Estimated by a model fitted to DFT

formula & method & remark & interfacial work of separation [J/m²] \\
\hline
rutile RuO2(110)/rutile CoF2(100) & ML-predicted r2SCAN+rVV10 & this method failed a lab check: work of separation & 0.8 \\